Estimates for ideal, clean interfaces

Pb (100) [Fm-3m] grown on SrGd$_2$O$_4$ (001) [Pnma] was studied in estimated r2SCAN+rVV10 (remark: this method failed a lab check: work of separation), where its work of separation equals 0.6 J/m².
Bi$_2$TeO$_6$ (010) [Cmce] grown on NdAlO$_3$ (01-12) [R-3c] was studied in estimated r2SCAN+rVV10, where its work of separation equals 2.1 J/m².
Fm-3m YH2(111) on Imma BaAg2(121) was studied in estimated r2SCAN+rVV10, where its work of separation equals 1 J/m².
Within estimated r2SCAN+rVV10, GeO$_2$ (100) [P4$_2$/mnm] grown on LuTaO$_4$ (010) [P2/c] is found to have a work of separation of 0.3 J/m².
Within estimated r2SCAN+rVV10, Al (111) [Fm-3m] grown on NaBr (110) [Fm-3m] (remark: this method failed a lab check: work of separation) is found to have a work of separation of 0.3 J/m².
Pm-3n Cr3Si(100) on Fm-3m Th(111) was studied in estimated r2SCAN+rVV10, where its work of separation equals 3.6 J/m².
Within estimated r2SCAN+rVV10, Li (100) [Im-3m] grown on RbCl (100) [Fm-3m] (remark: this method failed a lab check: work of separation) is found to have a work of separation of 0.2 J/m².
Within estimated r2SCAN+rVV10, Ti$_8$Se$_3$ (001) [C2/m] grown on Hf (10-10) [P6$_3$/mmc] is found to have a work of separation of 3.2 J/m².
Within estimated r2SCAN+rVV10, IrO$_2$ (110) [P4$_2$/mnm] grown on YInO$_3$ (10-10) [P6$_3$cm] (remark: this method failed a lab check: work of separation) is found to have a work of separation of 1.9 J/m².
Pnma LaScO3(001) on P4/nmm LaCuOS(102) was studied in estimated r2SCAN+rVV10, where its work of separation equals 1 J/m².
Within estimated r2SCAN+rVV10, CaSe (100) [Fm-3m] grown on CaPtO$_3$ (010) [Cmcm] is found to have a work of separation of 1.5 J/m².
ScNi$_2$ (111) [Fd-3m] grown on GaAs (111)B [F-43m] was studied in estimated r2SCAN+rVV10 (remark: this method failed a lab check: work of separation), where its work of separation equals 2.8 J/m².